Neural-network predictions for real and hypothetical materials (not calculations).

[ML-r²SCAN+rVV10 with HSE06 band edges] P42/mnm RuO2(101) on Fd-3m C(111) (remark: this method failed a lab check): n-type Schottky barrier = 4.31 eV
[ML-r²SCAN+rVV10 with HSE06 band edges] body-centered cubic W(111) deposited on cubic AlAs(110) (remark: this method failed a lab check): n-type Schottky barrier = 0.79 eV
[ML-r²SCAN+rVV10 with HSE06 band edges] Pnma Ni2Ge(101) on Fm-3m MgO(100) (remark: this method failed a lab check): n-type Schottky barrier = 3.47 eV
[ML-r²SCAN+rVV10 with HSE06 band edges] face-centered cubic Pt(100) deposited on tetragonal PbClF(001), lattice match 2 (remark: this method failed a lab check): n-type Schottky barrier = 1.46 eV